Estimates from a network trained on simulations for known or invented materials (not first-principles results)

[ML-DFT (r2SCAN)] KMn3CrSe5 in Ama2, No. 40: enthalpy of formation = -0.99 eV/atom
[ML-DFT (r2SCAN)] Y2Ni3 in Cmce, No. 64: shear modulus of elasticity = 28.6 GPa
[ML-DFT (r2SCAN)] Sr3DyAlO6 in R-3c: enthalpy of formation = -3.30 eV/atom
[ML-hybrid DFT (HSE06)] Ho2CuO4 in P31m: optical permittivity ε_opt = 4.14